{"compound": "PtTe(0001) grown on Lu2O3(110)", "method": "ML-r2SCAN+rVV10", "remark": "this method failed a lab check", "W_sep [J/m²]": 0.54}
{"compound": "amorphous Fe81B14Zr5", "method": "ML-r2SCAN meta-GGA", "remark": "a learned potential made the glass", "energy of formation [eV atom⁻¹]": 0.05}